compound & space group & theory & r2SCAN E_g w/ SOC [eV] \\
\hline
Na₈ZrWSe₈S & R3m & ML-r2SCAN with spin–orbit coupling & 1.8 \\